Task: estimate the ML-r²SCAN+rVV10 result for triclinic LiBrCl3 (P1, no. 1).
Answer: hole effective mass mh* 4 m_0